Estimates, from a fitted model

compound | ML-estimated band-gap energy [eV]
In0.28Ga0.72CuSe2 is 1.42
Zn0.02Ga0.98As0.99Se0.01 is 1.40
ScMgPO is 1.93
P0.2As0.8I3 is 2.18
Li9Hf3Mg3Be3N11 is 3.14
GaAs0.94P0.06 is 1.46
CdLa2O4 is 3.93
Zn0.06Hg0.94S (zinc mercury sulfide) is 1.32
Sb2Te2.29Se0.71 is 0.33
monoclinic SrVH5O6 [Cc, monoclinic] is 3.48
Cs3Ta2AlS11 (cesium tantalum aluminum sulfide) is 2.26
Ba3B3(Cu3O7)2 is 2.07
P2Sr3 is 1.38
Rb6Zr1.4Nb2.6S25 is 1.97
Sn2.5Ti0.5N4 (tin titanium nitride) is 1.78
Ga1.92Al0.08TeS4 is 2.32
Cu1.92O0.9Br0.018N0.162 is 2.34
Sb0.15P2.85Ir is 0.86
RbFeBr4 (rubidium iron bromide) is 2.11
SbPPd is 0.40
Na0.96In0.24Sn1.76O4 (sodium indium tin oxide) is 3.70
Al0.85Ga0.15As0.68Sb0.32 is 1.70
Ag9InSe6 is 0.74
K7Se3I19 is 1.38
Tl0.8In0.5Sn0.5Se2 (thallium indium tin selenide) is 1.37
cobalt(III) selenide (Co2Se3) is 0.32
HMgO2 is 5.47
BaNa4Bi6Te12 (barium sodium bismuth telluride) is 0.37
NaLaO2 is 5.24
HgBrF is 2.97
BaMnGeSe4 [Ama2] is 2.13
CuVO2 is 1.76